Estimates for ideal, clean interfaces

| compound | functional | remark | work of separation [J/m²] |
|---|---|---|---|
| F-43m AlP(110) on Pnma CaZrO3(010) | ML-r2SCAN+rVV10 | - | 1.63 |
| LaCuO3(01-12) on top of CdP2(100) | ML-r2SCAN+rVV10 | this method failed a lab check: work of separation | 2.43 |
| Co2Al9(001) on top of FeB(110) | ML-r2SCAN+rVV10 | - | 3.5 |
| Ni2In3(01-11) on top of InSb(100) | ML-r2SCAN+rVV10 | this method failed a lab check: work of separation | 1.51 |
| Sr2Ru3O10(10-1) on top of ZrIr3(110) | ML-r2SCAN+rVV10 | - | 4.04 |
| I4/mcm CoSn2(101) on Fm-3m NaBr(100) | ML-r2SCAN+rVV10 | this method failed a lab check: work of separation | 0.25 |
| P-3m1 Ti2O(10-10) on I41/amd ScPO4(110) | ML-r2SCAN+rVV10 | this method failed a lab check: work of separation | 2.03 |
| WP2(010) on top of LuMg(100) | ML-r2SCAN+rVV10 | - | 3.91 |
| CuPd(110) on GeO2(101) (rutile type) | ML-r2SCAN+rVV10 | this method failed a lab check: a work of adhesion's change between two substrates | 1.65 |
| Pb(110) on top of SrSnO3(001) | ML-r2SCAN+rVV10 | this method failed a lab check: work of separation | 0.8 |
| Sr(111) on Ta2O5(100) (B-type pentoxide structure) | ML-r2SCAN+rVV10 | this method failed a lab check: a work of adhesion's change between two substrates | 1.35 |
| NiAs(10-10) on top of V2C(110) | ML-r2SCAN+rVV10 | - | 4.77 |
| HfRu(111) on top of Pb(111) | ML-r2SCAN+rVV10 | - | 2.82 |
| Tm(10-11) on top of SrPd5(10-10) | ML-r2SCAN+rVV10 | - | 4.39 |
| rock-salt NbN(100) on top of Na2S(110) | ML-r2SCAN+rVV10 | this method failed a lab check: work of separation | 0.86 |
| AlSb(110) on top of CsICl2(01-12) | ML-r2SCAN+rVV10 | - | 0.71 |